CaZnTi2N4 [P2_13, no. 198]; ML-r2SCAN+rVV10; predicted VBM–CBM gap 2.3 eV
ZrWMoO8 [P3m1, no. 156], paired Zr-on-Mo and Mo-on-Zr antisites, charge: 0; ML-r2SCAN meta-GGA; E_f (close antisite pair) 2.9 eV
YPdBi [F-43m, no. 216], H interstitial (H_i), optimal growth conditions for forming the defect; ML-r2SCAN with HSE06 band edges (remark: further charges may be stable); E_form (E_F at midgap) 1.4 eV
Th2Se5 [Pbcn, no. 60], substitutional Br on the Se site (BrSe), optimal growth conditions for forming the defect; ML-r2SCAN with HSE06 band edges (remark: further charges may be stable); E_form (E_F at midgap) 1.0 eV